Estimates for ideal, clean interfaces

Pm3̄m NbRh₃(111) on a Pm3̄m HoTl(110) substrate was studied in ML-estimated r2SCAN+rVV10, where its interface separation energy equals 3.4 J m⁻².
Within ML-estimated r2SCAN+rVV10, P6₃22 Ni₃N(101̄1) on a Fm3̄m BaF₂(110) substrate (remark: this method failed a lab check: work of separation) is found to have an interface separation energy of 1.1 J m⁻².
Within ML-estimated r2SCAN+rVV10, R3̄m Pt₂Te₃(0001) on a Fddd RuGa₂(001) substrate (remark: this method failed a lab check: work of separation) is found to have an interface separation energy of 1.2 J m⁻².
Im3̄m Ta(110) on a C2/m NbSb₂(101̄) substrate was studied in ML-estimated r2SCAN+rVV10, where its interface separation energy equals 2.6 J m⁻².